{"compound": "ordered WSe₀.₅S₁.₅", "space_group": "Pm", "system": "F_Se defect", "method": "ML-r²SCAN+rVV10 with HSE06 band edges", "remark": "further charges may be stable", "(0/−1) level relative to the valence band maximum [eV]": 1.3}
{"compound": "lutetium orthotantalate", "space_group": "C2/c", "system": "Mn_Lu defect", "method": "ML-HSE06", "remark": "further charges may be stable", "(0/−1) level relative to the valence band maximum [eV]": 1.9}